Machine-learning estimates for possibly hypothetical materials:

CaGa<sub>2</sub>S<sub>2</sub>Se<sub>2</sub> (132) (Cccm, orthorhombic) was studied in ML-r2SCAN meta-GGA, where its surface energy equals 0.34 J/m2.
Within ML-r2SCAN meta-GGA, In<sub>3</sub>O<sub>6</sub>Po (111) (Ibca, orthorhombic) is found to have a surface energy of 0.49 J/m2.